RaPdTeO6 (P312), (11-22) surface | ML-DFT (r2SCAN) | surface energy σ 1.08 J m⁻²
Ba2LuMoO6 (Fm-3m), (110) surface | ML-DFT (r2SCAN) | surface energy σ 1.26 J m⁻²